Estimated by a model fitted to DFT

A nearest-neighbor Fe_Ga–Sr_Ga pair in β-gallium sesquioxide was studied in ML-predicted hybrid DFT (HSE06) (remark: shallow levels aren't counted), where its transition level ε(1+/0) measured down from the CBM equals 3.5 eV.

A nearest-neighbor Cu_i–N_i pair in 4H-carborundum was studied in estimated hybrid DFT (HSE06) (remark: shallow levels aren't counted), where its transition level ε(1+/0) measured down from the CBM equals 2.01 eV.

Within ML-estimated hybrid DFT (HSE06), a nearest-neighbor Al_La–Ca_La pair in hexagonal lanthanum sesquioxide (remark: shallow levels aren't counted) is found to have a transition level ε(1+/0) measured down from the CBM of 4.5 eV.

Al on Mo's site next to interstitial H in 2H-MoS2 (space group P63/mmc) was studied in ML-estimated hybrid DFT (HSE06) (remark: shallow levels aren't counted), where its transition level ε(1−/2−) measured down from the CBM equals 0.66 eV.